Machine-learning estimates for materials that may not exist (not calculations).

1. AlSb/Zn₀.₁₈₇₅Mg₀.₈₁₂₅Se₀.₁₂₅Te₀.₈₇₅, coherently strained to (001)-oriented In₀.₇₅Al₀.₂₅As: ML-HSE06 + SOC (remark: this method failed a lab check) conduction band lineup (second layer measured from the first layer) 0.14 eV
2. melt-quenched amorphous Ge–Sb–Te (32 at.% Ge, 27 at.% Sb and 41 at.% Te): an ML model of a learned potential mass density ρm 5.70 g/cm³
3. SnGa₆ZnAs₈ (space group F-43m), 300 K: ML-DFT (r2SCAN) lattice thermal conductivity κl in the absence of isotopic disorder 26.0 W/mK
4. Bi₄In₆Ca₄S₁₉ (space group Cm): ML-hybrid DFT (HSE06) ε∞ 7.01